Estimated by a model fitted to DFT

1. monoclinic HfO2 [P2_1/c], Mn–Sn complex (Mn_Hf–Sn_Hf): ML-estimated HSE06 binding energy of the complex ((Mn_Hf–Sn_Hf) (q = 0) from Mn_Hf (q = 0) + Sn_Hf (q = 0), isolated defects minus complex) 0.05 eV